Machine-learning estimates, not calculations

{"compound": "Cmcm TiSi2(021)/P6/mmm MgB2(10-11) interface", "method": "ML-predicted r2SCAN+rVV10", "ideal work of separation [J/m²]": 2.4}
{"compound": "R-3 Y6WO12(10-11)/R-3m KNdS2(10-11) interface", "method": "ML-predicted r2SCAN+rVV10", "ideal work of separation [J/m²]": 1.1}
{"compound": "P-3m1 Pr2O2S(0001) on R-3 BaSnF6(11-20)", "method": "ML-predicted r2SCAN+rVV10", "ideal work of separation [J/m²]": 0.8}
{"compound": "R-3c PrAlO3(01-12)/Pnma Ba3GeO(010) interface", "method": "ML-predicted r2SCAN+rVV10", "ideal work of separation [J/m²]": 1.9}
{"compound": "P63/mmc LiNbO2(0001) on I-42d AgGaS2(103)", "method": "ML-predicted r2SCAN+rVV10", "ideal work of separation [J/m²]": 0.8}
{"compound": "Fm-3m Ir(100)/Fm-3m LaSe(100) interface", "method": "ML-predicted r2SCAN+rVV10", "ideal work of separation [J/m²]": 3}
{"compound": "Fd-3m Ge(100)/Fm-3m Mg2Sn(110) interface", "method": "ML-predicted r2SCAN+rVV10", "ideal work of separation [J/m²]": 1.5}
{"compound": "F-43m InP(110)/I-42d CdGeAs2(110) interface", "method": "ML-predicted r2SCAN+rVV10", "ideal work of separation [J/m²]": 1.5}
{"compound": "Im-3m Na(111)/Pm-3m NdZn(111) interface", "method": "ML-predicted r2SCAN+rVV10", "ideal work of separation [J/m²]": 1}
{"compound": "Pa-3 SrN2O6(100)/R-3c LaAlO3(01-12) interface", "method": "ML-predicted r2SCAN+rVV10", "ideal work of separation [J/m²]": 1.1}
{"compound": "Fd-3m LiGa(111)/F-43m CdSe(111)A interface", "method": "ML-predicted r2SCAN+rVV10", "remark": "this method failed a lab check: work of separation", "ideal work of separation [J/m²]": 1.1}
{"compound": "Pm-3m NdZn(110) on P-3m1 SiTe2(0001)", "method": "ML-predicted r2SCAN+rVV10", "ideal work of separation [J/m²]": 2}
{"compound": "4H SiC(10-10)/Pmc21 ScAlN2(100) [wurtzite (11-20)] interface", "method": "ML-predicted r2SCAN+rVV10", "ideal work of separation [J/m²]": 2.8}
{"compound": "Ba(110) on N-ended Ta2N(0001) (ε-Fe2N structure)", "method": "ML-predicted r2SCAN+rVV10", "remark": "this method has passed no lab check, and failed one on pairs that react", "ideal work of separation [J/m²]": 2.2}
{"compound": "I4/m Nb5Te4(110) on Cmc21 Gd3GaO6(110)", "method": "ML-predicted r2SCAN+rVV10", "remark": "this method failed a lab check: work of separation", "ideal work of separation [J/m²]": 0.7}
{"compound": "Cmce Ga(100) on P6222 TaGe2(0001)", "method": "ML-predicted r2SCAN+rVV10", "ideal work of separation [J/m²]": 1.9}